Crystal  Space group  Functional  Cl* adsorption energy ΔE_ads (hybrid DFT, HSE06+D4) [eV]
triclinic F6Ir(1 0 0) surface  #2  an ML model of the study of adsorption in HSE06+D4 (starting from r²SCAN's structures)  1.33